Approximate values from a learned model for known or invented materials (not first-principles results)

ZrSiS contact to 1L-GaSe | ML-r2SCAN+rVV10 | Wad (unrelaxed): 0.3 J m⁻²
ZrSiTe contact to 1L-TiS3 | ML-r2SCAN+rVV10 | Wad (unrelaxed): 0.3 J m⁻²
monolayer HfS2 on CoSi2(110) | ML-r2SCAN+rVV10 | Wad (unrelaxed): 0.5 J m⁻²
Mo (111) contact to 1L-h-BN | ML-r2SCAN+rVV10 | Wad (unrelaxed): 0.5 J m⁻²
HfN (100) contact to 1L-α-In2Se3 (tetrahedral In down) | ML-r2SCAN+rVV10 | Wad (unrelaxed): 2.1 J m⁻²
Ir (111) contact to 1L-antimonene | ML-r2SCAN+rVV10 | Wad (unrelaxed): 1.9 J m⁻²
monolayer GeS on NiSi2(110) | ML-r2SCAN+rVV10 | Wad (unrelaxed): 0.6 J m⁻²
1T-TaSe2 contact to 1L-BiOBr | ML-r2SCAN+rVV10 | Wad (unrelaxed): 0.2 J m⁻²